A fitted model's guesses for known or invented materials (not calculations)

NiGa2Te4 [P4/n] | ML-r2SCAN+rVV10 | estimated E$_{gap}$ 0.45 eV
V$_{3}$Si on top of β-Ga$_{2}$O$_{3}$(100) | ML-r2SCAN with HSE06 band edges (remark: this method failed a lab check) | E$_{c}$ − E$_{F}$ at the interface 0.22 eV
amorphous ZnO–Ga$_{2}$O$_{3}$–HfO$_{2}$ (58.5 mol% ZnO, 17 mol% Ga$_{2}$O$_{3}$, 24.6 mol% HfO$_{2}$) | ML-r2SCAN+rVV10 (remark: a learned potential made the glass) | ΔE$_{form}$ -2.25 eV per atom
Ni(001) on Nb2C(01−12) (anti-CdI2 structure) | ML-r2SCAN+rVV10 (remark: this method failed a lab check) | reversible work per unit area to separate the interface into two free surfaces 4.14 J/m2